Surrogate-model predictions

Within ML-predicted r2SCAN+rVV10, Mo3Si (100) (Pm-3n) grown on MgWO4 (010) (P2/c) (remark: this method failed a lab check: work of separation) is found to have a work of separation of 1.3 J/m².

Within ML-predicted r2SCAN+rVV10, ZrSi2 (010) (Cmcm) grown on ScSb (100) (Fm-3m) is found to have a work of separation of 2 J/m².

IrO2 (101) (P4_2/mnm) grown on K3Sb (0001) (P6_3/mmc) was studied in ML-predicted r2SCAN+rVV10 (remark: this method failed a lab check: work of separation), where its work of separation equals 1 J/m².

Within ML-predicted r2SCAN+rVV10, P6/mmm SrAg5(0001) on Fm-3m Rh(111) is found to have a work of separation of 3 J/m².

the interface between TiN (001) and B-terminated aluminium diboride-structured ZrB2 (0001) was studied in ML-predicted r2SCAN+rVV10 (remark: this method has passed no lab check, and failed one on pairs that react), where its work of separation equals 2.8 J/m².

Within ML-predicted r2SCAN+rVV10, Ta (100) (Im-3m) grown on RbBr (110) (Fm-3m) (remark: this method failed a lab check: work of separation) is found to have a work of separation of 0.5 J/m².

ZnSnAs2 (100) (I-42d) grown on MgAl2O4 (100) (Fd-3m) was studied in ML-predicted r2SCAN+rVV10, where its work of separation equals 1.5 J/m².

NbTe4 (111) (P4/mcc) grown on V (100) (Im-3m) was studied in ML-predicted r2SCAN+rVV10, where its work of separation equals 3.1 J/m².

Within ML-predicted r2SCAN+rVV10, Mo2N (001) (I4_1/amd) grown on TiSe (10-10) (P6_3/mmc) is found to have a work of separation of 2 J/m².

Within ML-predicted r2SCAN+rVV10, Mo3Al2C (110) (P4_132) grown on LaSn3 (110) (Pm-3m) is found to have a work of separation of 2.5 J/m².

Within ML-predicted r2SCAN+rVV10, Tb (10-11) (P6_3/mmc) grown on TiTc (110) (Pm-3m) is found to have a work of separation of 3.2 J/m².

Within ML-predicted r2SCAN+rVV10, RbCl (100) (Fm-3m) grown on SrSb2O6 (10-12) (P-31m) is found to have a work of separation of 0.5 J/m².